ML estimates for possibly hypothetical materials (not first-principles results)

The (001) facet of ThPdFe5 (#123) was studied in ML-r2SCAN meta-GGA, where its surface energy equals 1.47 J/m².